Surrogate-model predictions

Calculations on vacancy-assisted diffusion of substitutional C on O sites in monoclinic HfO2 (q = -2) with estimated hybrid DFT (HSE06) yield a migration barrier of 3.32 eV.
Calculations on Cd migration by the vacancy mechanism in SiC [P63mc] (4H, on Si's site, paired with a vacancy of Si, charge -3) with surrogate DFT (r2SCAN) yield a migration barrier of 3.23 eV.